Within ML-r²SCAN+rVV10 with HSE06 band edges, the AgCl(100) [Fm-3m]/BaTiO$_{3}$(100) [Amm2] heterojunction is found to have a valence offset (film less substrate) of 1.46 eV.
Within ML-r2SCAN, Ca2Al8Pd10Pt in Cmmm is found to have a plasma frequency of 4.53 eV.
Within ML-HSE06, an O vacancy defect (VO) in CrVO4-type aluminium phosphate (remark: further charges may be stable) is found to have a transition level above valence band (+1/0) of 2.22 eV.
Co3AgB3 in I4/mmm was studied in ML-r2SCAN, where its bulk modulus equals 222 GPa.